At the ML-r2SCAN+rVV10, without spin-orbit coupling, averaged at 300 K, over all directions level, strontium calcium telluride (SrCaTe₂) [#166] shows an average effective mass of holes of 0.6 mₑ.
At the ML-r²SCAN level, KBi₂SeO₃Cl₅ [#14] shows a hole eff. mass of 4 mₑ.
According to ML-r2SCAN+rVV10, ScInHfS5 [I41/a] has a hole eff. mass of 1.1 mₑ.
At the ML-r²SCAN level, Na₃PS₄ [#114] shows a hole eff. mass of 1.5 mₑ.
According to ML-r²SCAN, beryllium ruthenium fluoride (BeRuF₆) [#62] has a hole eff. mass of 22 mₑ.
According to an ML model of a calculation of effective masses (r2SCAN on HSE06's structure, without spin-orbit coupling), Mg₃As₂O₂S₆ [#12] has an average effective mass of holes of 1.3 mₑ.
At the ML-r2SCAN+rVV10 level, rubidium barium calcium arsenide (Rb₂BaCaAs₂) [#115] shows a hole eff. mass of 2.3 mₑ.
At the ML-r2SCAN+U level, RaBa₃Ge₄O₁₂ [#141] shows a hole eff. mass of 6 mₑ.
At the ML-r²SCAN level, Rb2CrH5 [P4/mmm] shows a hole eff. mass of 21 mₑ.
At the ML-r2SCAN, averaged at 300 K, over all directions level, magnesium zinc sulfide (MgZnS₂) [#122] shows an average effective mass of holes of 1.2 mₑ.
According to ML-r2SCAN+U, Fe₄V₂As₃P₆O₃₀ [#2] has a hole eff. mass of 23 mₑ.
According to ML-r2SCAN+rVV10, RaPb2Cl6 [Pnna] has a hole eff. mass of 2.4 mₑ.
At the ML-r2SCAN+rVV10 level, Te₇H₁₄N₄O₃ [#18] shows a hole eff. mass of 1.1 mₑ.
According to ML-r²SCAN, Ti₈ZrSi₁₅O₄₈ [#1] has a hole eff. mass of 8 mₑ.
At the ML-r²SCAN level, CuSr₂O₂Cl [#166] shows a hole eff. mass of 22 mₑ.
According to ML-r²SCAN, strontium aluminum nitride (Sr₃Al₂N₄) [#19] has a hole eff. mass of 4 mₑ.
According to ML-r²SCAN, W₂Cu₈S₅O₅ [#87] has a hole eff. mass of 2.2 mₑ.
According to ML-r2SCAN+U, Cr₃B₇O₁₃Br [#58] has a hole eff. mass of 20 mₑ.
At the ML-r²SCAN level, radium platinum hydride (Ra₂PtH₆) [#64] shows a hole eff. mass of 0.8 mₑ.
According to ML-r²SCAN, BaLaAlO4 [P212121] has a hole eff. mass of 4 mₑ.
At the ML-r2SCAN+U+rVV10 level, NiS₂Cs₂ [#164] shows a hole eff. mass of 4 mₑ.
According to ML-r2SCAN+rVV10, sodium silver chloride (NaAg₂Cl₃) [#139] has a hole eff. mass of 1.2 mₑ.
According to ML-r2SCAN+U, K2ScMo2O8F [R3] has a hole eff. mass of 10 mₑ.
According to ML-r²SCAN, SrAl₂As₂Pd₃O₁₂ [#14] has a hole eff. mass of 4 mₑ.
According to ML-r2SCAN+rVV10, Ca2YbNCl3 [P4/mmm] has a hole eff. mass of 28 mₑ.
At the ML-r²SCAN level, ZnTeO4 [C2/c] shows a hole eff. mass of 3 mₑ.
At the ML-r2SCAN+rVV10 level, ScYAsPS₈ [#12] shows a hole eff. mass of 2.1 mₑ.
According to ML-r²SCAN, RbGa2TiSbO8 [P42/m] has a hole eff. mass of 4 mₑ.
According to ML-r2SCAN+rVV10, Al2Se2ICl [Cm] has a hole eff. mass of 1.0 mₑ.
According to ML-r²SCAN, CsLiN₂H₄ [#180] has a hole eff. mass of 5 mₑ.
According to ML-r²SCAN, KBaScWO6 [P4/nmm] has a hole eff. mass of 2.4 mₑ.
According to ML-r2SCAN+U, Cr₃V₂Ba₂H₃F₂₀ [#167] has a hole eff. mass of 27 mₑ.